Surrogate-model predictions

wurtzite gallium nitride [P6₃mc], Nb–Al defect pair (Nb_Ga–Al_Ga); ML-HSE06 hybrid DFT (remark: shallow levels aren't counted); transition level above valence band (+2/+1): 2.08 eV
cubic indium phosphide [F4̄3m], Ga–Ag defect pair (Ga_P–Ag_In); ML-HSE06 hybrid DFT (remark: shallow levels aren't counted); transition level above valence band (+2/0): 0.68 eV
2H-molybdenum disulfide, Li–Re defect pair (Liᵢ–Re_Mo); estimated HSE06 hybrid DFT (remark: shallow levels aren't counted); transition level above valence band (+1/0): 1.38 eV
monoclinic gallium oxide, Na–Li defect pair (Na_Ga–Li_Ga); ML-estimated HSE06 hybrid DFT (remark: shallow levels aren't counted); transition level above valence band (-3/-4): 2.99 eV
cubic indium oxide, O–Cu defect pair (Oᵢ–Cuᵢ); ML-predicted HSE06 hybrid DFT (remark: shallow levels aren't counted); transition level above valence band (+2/+1): 1.31 eV
diamond cubic silicon [Fd3̄m], Li–Cl defect pair (Liᵢ–Cl_Si); estimated HSE06 hybrid DFT (remark: shallow levels aren't counted); transition level above valence band (0/-1): 1.09 eV
zinc-blende GeSi, Si–O defect pair (Siᵢ–O_Si), ordered alloy structure; ML-HSE06 hybrid DFT (remark: shallow levels aren't counted); transition level above valence band (0/-1): 1.06 eV
HfZrO4 [Pc], Ag on Hf's site next to a vacancy of O, an ordered alloy; estimated HSE06 hybrid DFT (remark: shallow levels aren't counted); transition level above valence band (-3/-4): 5.5 eV
cubic MgO (magnesium oxide) [Fm3̄m], Ni–Cl defect pair (Ni_Mg–Cl_O); ML-predicted HSE06 hybrid DFT (remark: shallow levels aren't counted); transition level above valence band (+3/+2): 0 eV
hafnon (hafnium silicate), vacancy–Na defect pair (V_O–Na_Si); ML-estimated HSE06 hybrid DFT (remark: shallow levels aren't counted); transition level above valence band (-1/-3): 5.36 eV
β-Si3N4 [P63/m], As on Si's site next to C on Si's site; surrogate HSE06 hybrid DFT (remark: shallow levels aren't counted); transition level above valence band (-1/-3): 4.49 eV
alpha-quartz silica [P3₂21], Sb–O defect pair (Sb_Si–O_Si); surrogate HSE06 hybrid DFT (remark: shallow levels aren't counted); transition level above valence band (-2/-3): 6.33 eV
w-aluminum nitride, Ge–Cd defect pair (Ge_Al–Cd_Al); estimated HSE06 hybrid DFT (remark: shallow levels aren't counted); transition level above valence band (0/-2): 5.16 eV
BN [F-43m], Sn on B's site next to interstitial F; surrogate HSE06 hybrid DFT (remark: shallow levels aren't counted); transition level above valence band (+1/0): 0.5 eV
zinc-blende GaAs [F-43m], Sr on Ga's site next to W on Ga's site; surrogate HSE06 hybrid DFT (remark: shallow levels aren't counted); transition level above valence band (+2/+1): 0.44 eV
alpha-beryllium oxide, Na–P defect pair (Naᵢ–P_O); ML-estimated HSE06 hybrid DFT (remark: shallow levels aren't counted); transition level above valence band (+4/+3): 0.67 eV
monoclinic hafnium oxide [P2₁/c], S–P defect pair (S_O–P_Hf); surrogate HSE06 hybrid DFT (remark: shallow levels aren't counted); transition level above valence band (+1/-1): 4.22 eV
hexagonal lanthanum oxide, Li–S defect pair (Liᵢ–S_O); estimated HSE06 hybrid DFT (remark: shallow levels aren't counted); transition level above valence band (+7/+5): 1 eV
cubic boron arsenide, N–vacancy defect pair (Nᵢ–V_B); ML-predicted HSE06 hybrid DFT (remark: shallow levels aren't counted); transition level above valence band (0/-1): 0.83 eV
rhombohedral lanthanum aluminate, vacancy–Ba defect pair (V_O–Ba_Al); ML-predicted HSE06 hybrid DFT (remark: shallow levels aren't counted); transition level above valence band (+3/+2): 0.81 eV
rutile germanium dioxide, vacancy–Mo defect pair (V_Ge–Mo_Ge); ML-HSE06 hybrid DFT (remark: shallow levels aren't counted); transition level above valence band (-1/-2): 1.51 eV
sphalerite (zinc sulfide), Ni–Ga defect pair (Niᵢ–Ga_S); ML-HSE06 hybrid DFT (remark: shallow levels aren't counted); transition level above valence band (+2/+1): 0.46 eV
cubic calcium fluoride, Ni–Ti defect pair (Niᵢ–Ti_Ca); estimated HSE06 hybrid DFT (remark: shallow levels aren't counted); transition level above valence band (+2/+1): 4.7 eV
alpha-Al2O3 [R-3c], N on O's site next to interstitial F; ML-HSE06 hybrid DFT (remark: shallow levels aren't counted); transition level above valence band (+3/+2): 0.63 eV
2H-tungsten disulfide, Mo–B defect pair (Mo_W–B_W); surrogate HSE06 hybrid DFT (remark: shallow levels aren't counted); transition level above valence band (-1/-2): 0.67 eV
2H-tungsten diselenide, Ti–Si defect pair (Ti_W–Si_W); estimated HSE06 hybrid DFT (remark: shallow levels aren't counted); transition level above valence band (-1/-2): 0.67 eV
3C-silicon carbide, Cr–As defect pair (Cr_Si–As_Si); surrogate HSE06 hybrid DFT (remark: shallow levels aren't counted); transition level above valence band (+2/+1): 0.22 eV
bixbyite yttrium oxide, Zn–Ag defect pair (Zn_Y–Ag_Y); surrogate HSE06 hybrid DFT (remark: shallow levels aren't counted); transition level above valence band (-1/-2): 1.76 eV
baddeleyite (zirconia), Si–N defect pair (Si_O–N_O); estimated HSE06 hybrid DFT (remark: shallow levels aren't counted); transition level above valence band (+5/+3): 2.41 eV
monoclinic InGaZnO₄ (IGZO) [P2/m], B–Al defect pair (B_Ga–Al_Ga), ordered alloy structure; ML-predicted HSE06 hybrid DFT (remark: shallow levels aren't counted); transition level above valence band (+1/0): 0.3 eV
anatase TiO2 [I41/amd], Sr on Ti's site next to Ta on Ti's site; ML-HSE06 hybrid DFT (remark: shallow levels aren't counted); transition level above valence band (+2/+1): 0.79 eV